crystal  symmetry  theory  formation energy from the elements [eV atom⁻¹]
C17H18OS2  Iba2  ML-r2SCAN+rVV10  -0.05
Sc-Ti-Co compound ScTiCo4  Fmm2  ML-r²SCAN  -0.20